Output of a DFT surrogate for materials that may not exist (not simulated directly).

formula	space group	case	method	surface energy σ [J m⁻²]
orthorhombic Cr₂NiO₄	Ima2	(231) slab	ML-r²SCAN	1.67
LaMgPt2Ge2	P-3m1	(0001) surface	ML-r²SCAN	1.25
tetragonal Au₂Zn	I4/mmm	(211) slab	ML-r²SCAN	0.94
Zr3Be	P4/mmm	(113) surface	ML-r²SCAN+rVV10	2.08